| crystal | functional | interband ε2 (2 eV) |
|---|---|---|
| D03 tricopper antimonide | ML-DFT-r2SCAN | 42.5 |